monoclinic Ca$_{3}$Ga$_{2}$As$_{4}$ (space group No. 15), As vacancy diffusion, ion charge: -3, path: the easiest
functional: ML-r2SCAN+rVV10 on a learned potential's paths
migration barrier: 0.82 eV

orthorhombic K$_{2}$NaAlO$_{3}$ (space group No. 67)
functional: ML-HSE06 hybrid DFT
high-frequency relative permittivity: 2.58